SrZrO3/K0.5Na0.5TaO3 on Sr0.5Ca0.5Hf0.25Sn0.75O3(001) was studied in an ML model of a dielectric-dependent hybrid+SOC (remark: this method failed a lab check), where its ΔEc (K0.5Na0.5TaO3 relative to SrZrO3) equals -1.7 eV.
Within an ML model of a dielectric-dependent hybrid+SOC, the interface of YInO3 with NaTaO3 grown on PbTiO3(001) (remark: this method failed a lab check) is found to have a ΔEc (NaTaO3 relative to YInO3) of -1.0 eV.
Within an ML model of a dielectric-dependent hybrid+SOC, β-Al0.25In0.25Ga1.5O3/β-Al1.25In0.5Ga0.25O3 on β-In0.25Ga1.75O3(010) (remark: this method failed a lab check) is found to have a ΔEc (β-Al1.25In0.5Ga0.25O3 relative to β-Al0.25In0.25Ga1.5O3) of 0.4 eV.
Within an ML model of a dielectric-dependent hybrid+SOC, the interface of SrZr0.5Hf0.5O3 with K0.5Ag0.5TaO3 grown on Sr0.5Pb0.5Zr0.75Ti0.25O3(001) (remark: this method failed a lab check) is found to have a ΔEc (K0.5Ag0.5TaO3 relative to SrZr0.5Hf0.5O3) of -2.0 eV.
Within an ML model of a dielectric-dependent hybrid+SOC, the interface of KTaO3 with PbHf0.25Sn0.75O3 grown on KTaO3(001) (remark: this method failed a lab check) is found to have a ΔEc (PbHf0.25Sn0.75O3 relative to KTaO3) of 0.2 eV.
Within an ML model of a dielectric-dependent hybrid+SOC, the interface of BiLuO3 with Ba0.5Pb0.5Sn0.5Ti0.5O3 grown on Ba0.5Pb0.5ZrO3(001) (remark: this method failed a lab check) is found to have a ΔEc (Ba0.5Pb0.5Sn0.5Ti0.5O3 relative to BiLuO3) of -0.3 eV.
β-Al0.75Ga1.25O3/β-Al1.5In0.25Ga0.25O3 on β-Al0.25Ga1.75O3(001) was studied in an ML model of a dielectric-dependent hybrid+SOC (remark: this method failed a lab check), where its ΔEc (β-Al1.5In0.25Ga0.25O3 relative to β-Al0.75Ga1.25O3) equals 0.2 eV.
Within an ML model of a dielectric-dependent hybrid+SOC, the interface of Ba0.5Sr0.5Zr0.5Ti0.5O3 with CaHfO3 grown on PbZr0.75Sn0.25O3(001) (remark: this method failed a lab check) is found to have a ΔEc (CaHfO3 relative to Ba0.5Sr0.5Zr0.5Ti0.5O3) of 1.9 eV.